Calculated results with some random noise added

approximate DFT-HSE06 run on GaN, arsenic–fluorine complex (As_N–F_N) finished: E_bind (> 0 is attractive) for (As_N–F_N)^{×} formed from As_N^{×} + F_N^{×} = 0.8 eV
approximate DFT-HSE06 run on sapphire (Al2O3), carbon–germanium complex (C_Al–Ge_Al) finished: E_bind (> 0 is attractive) for neutral pair from neutral constituents = 2.16 eV
approximate DFT-HSE06 run on α-quartz SiO2 (space group P3221), germanium–hydrogen complex (Ge_Si–H_i) finished: E_bind (> 0 is attractive) for (Ge_Si–H_i)^{•} formed from Ge_Si^{×} + H_i^{•} = 0.35 eV
approximate DFT-HSE06 run on monoclinic HfO2, aluminum–lanthanum complex (Al_Hf–La_Hf) finished: E_bind (> 0 is attractive) for Fermi level at the conduction band minimum = 0.28 eV